These calculated values have been blurred a little, so none is exact.

The approximate r²SCAN value of the bulk-to-interface segregation energy ΔE_seg (In0.5Ga0.5As bulk reference) for Cu_i at the In0.5Al0.5As/In0.5Ga0.5As(001) heterointerface (2D concentration of 0.72×10¹⁴ atoms per cm²) is -0.05 eV.
The approximate HSE segregation energy from bulk Si for the Ge/Si(001) heterojunction with Cu incorporated interstitially at the interface (2D concentration of 1.69×10¹⁴ atoms per cm²) (remark: another sort of site lies lower) is 0.05 eV.
Turning to Si0.5Ge0.5 on Ge(001) with a substitutional Sn impurity (Ge or Si site) at the interface (2D concentration of 0.78×10¹⁴ atoms per cm²) (remark: the alloy is an ordered stand-in), the approximate r²SCAN segregation energy from bulk Ge amounts to 0.00 eV.
For In0.25Ga0.75N on (0001) GaN with C substitution for N at the interface (2D concentration of 2.85×10¹⁴ atoms per cm²), approximate r²SCAN gives the bulk-to-interface segregation energy ΔE_seg (GaN bulk reference) as -0.13 eV.
The approximate r²SCAN value of the bulk-to-interface segregation energy ΔE_seg (In0.5Ga0.5As bulk reference) for Cu_i at the In0.5Al0.5As/In0.5Ga0.5As(001) heterointerface (2D concentration of 0.72×10¹⁴ atoms per cm²) is 0.0 eV.
The approximate HSE number for the bulk-to-interface segregation energy ΔE_seg (Al0.25Ga0.75As bulk reference) of silicon sitting on aluminum or gallium sites where the Al0.25Ga0.75As layer meets the underlying GaAs(001) (2D concentration of 1.56×10¹⁴ atoms per cm²) is about 0.0 eV.
Note that the approximate HSE segregation energy from bulk Ge for B in place of Ge or Si at the interface of Ge on Si0.25Ge0.75(001) (1.59×10¹⁴ per cm²) (remark: the alloy is an ordered stand-in) is about 0.00 eV.
The approximate r²SCAN functional places the segregation energy from bulk Si for In substituting for Ge or Si at the Si0.75Ge0.25/Si(110) heterointerface (2D concentration of 0.6×10¹⁴ atoms per cm²) (remark: the alloy is an ordered stand-in) at about -0.09 eV.
The table lists the approximate r²SCAN bulk-to-interface segregation energy ΔE_seg (GaN bulk reference) for magnesium sitting on aluminum or gallium sites where the Al0.25Ga0.75N layer meets the underlying GaN(0001) (2D concentration of 2.85×10¹⁴ atoms per cm²) as about -0.03 eV.
The bulk-to-interface segregation energy ΔE_seg (GaAs bulk reference) for Te in place of As or P at the interface of In0.5Ga0.5P on GaAs(001) (1.56×10¹⁴ per cm²), according to approximate HSE, is about 0.0 eV.
With approximate r²SCAN, the segregation energy from bulk Ge for the GaAs/Ge(001) heterojunction with H incorporated interstitially at the interface (2D concentration of 1.55×10¹⁴ atoms per cm²) (remark: another sort of site lies lower) is about -0.15 eV.
As for Si0.5Ge0.5 on Ge(001) with a substitutional Sb impurity (Ge or Si site) at the interface (2D concentration of 0.78×10¹⁴ atoms per cm²) (remark: the alloy is an ordered stand-in), the bulk-to-interface segregation energy ΔE_seg (Si0.5Ge0.5 bulk reference) with approximate r²SCAN comes out at about 0.08 eV.
Approximate r²SCAN predicts the bulk-to-interface segregation energy ΔE_seg (In0.5Ga0.5P bulk reference) for Zn substituting for Al, Ga or In at the In0.5Al0.5P/In0.5Ga0.5P(001) interface (2D concentration of 0.78×10¹⁴ atoms per cm²) to be 0.05 eV.
For a system consisting of In0.25Ga0.75As on (001) GaAs with C substitution for As at the interface (2D concentration of 0.78×10¹⁴ atoms per cm²), the approximate r²SCAN bulk-to-interface segregation energy ΔE_seg (GaAs bulk reference) is 0.0 eV.
For substitutional S on Ge or Si sites at the Ge/Si0.25Ge0.75(001) interface (2D concentration of 0.79×10¹⁴ atoms per cm²) (remark: the alloy is an ordered stand-in), the bulk-to-interface segregation energy ΔE_seg (Si0.25Ge0.75 bulk reference) at the approximate r²SCAN level of theory is -0.01 eV.
The approximate HSE data give the bulk-to-interface segregation energy ΔE_seg (Si0.5Ge0.5 bulk reference) for Se substituting for Ge or Si at the Si0.5Ge0.5/Si(111) heterointerface (2D concentration of 1.95×10¹⁴ atoms per cm²) (remark: the alloy is an ordered stand-in) as -0.04 eV.
The approximate r²SCAN number for the bulk-to-interface segregation energy ΔE_seg (AlAs bulk reference) of AlAs on (001) GaAs with Bi substitution for As at the interface (2D concentration of 1.56×10¹⁴ atoms per cm²) is -0.3 eV.
